Estimated by a model fitted to DFT

Fe(110) on Mo-ended SrMoO3(001) (cubic perovskite structure)
functional: ML-predicted r2SCAN+rVV10
remark: this method has passed no lab check, and failed one on pairs that react
ideal work of separation (W_sep): 2.85 J m⁻²

NdTe(100)/Si₂CN₄(100) interface
functional: ML-predicted r2SCAN+rVV10
remark: this method failed a lab check: work of separation
separation work: 1.23 J m⁻²

ZnO₂H₂(001)/TiCoSb(110) interface
functional: ML-predicted r2SCAN+rVV10
separation work: 1.47 J m⁻²

Al(100)/BiF₃(101) interface
functional: ML-predicted r2SCAN+rVV10
remark: this method failed a lab check: work of separation
separation work: 1.07 J m⁻²

W(110) on top of Ta₃N₅(110) (pseudobrookite type)
functional: ML-predicted r2SCAN+rVV10
remark: this method failed its lab check
ideal work of separation (W_sep): 2.79 J m⁻²

Fm-3m Ir(100) on P4/mmm Sr2Nb5O9(001)
functional: ML-predicted r2SCAN+rVV10
separation work: 2.58 J m⁻²

P-4m2 AlInAs2(112) [zincblende (110)] on Cmc21 Sr2Nb2O7(010)
functional: ML-predicted r2SCAN+rVV10
separation work: 0.94 J m⁻²

BaNbO₃(100)/PdS(001) interface
functional: ML-predicted r2SCAN+rVV10
remark: this method failed a lab check: work of separation
separation work: 1.96 J m⁻²

Nb₃Se₄(10-10)/LiZnN(110) interface
functional: ML-predicted r2SCAN+rVV10
remark: this method failed a lab check: work of separation
separation work: 1.89 J m⁻²

Fm-3m Al(100) on Fm-3m LiBr(100)
functional: ML-predicted r2SCAN+rVV10
remark: this method failed a lab check: work of separation
separation work: 0.29 J m⁻²

AuSn(0001)/TiRe(110) interface
functional: ML-predicted r2SCAN+rVV10
separation work: 3.37 J m⁻²

Sr₂PdO₃(001)/La₃TaO₇(110) interface
functional: ML-predicted r2SCAN+rVV10
separation work: 1.03 J m⁻²

Sr₂Nb₅O₉(001)/TiS₂(0001) interface
functional: ML-predicted r2SCAN+rVV10
remark: this method failed a lab check: work of separation
separation work: 1.65 J m⁻²

Ca(001) on In2O3(11−20) (corundum structure)
functional: ML-predicted r2SCAN+rVV10
remark: this method failed a lab check: a work of adhesion's change between two substrates
ideal work of separation (W_sep): 2.91 J m⁻²

LaRu₂(111)/Si₂N₂O(110) interface
functional: ML-predicted r2SCAN+rVV10
remark: this method failed a lab check: work of separation
separation work: 2.72 J m⁻²

TbAs(100)/Ag₃PO₄(100) interface
functional: ML-predicted r2SCAN+rVV10
remark: this method failed a lab check: work of separation
separation work: 1.7 J m⁻²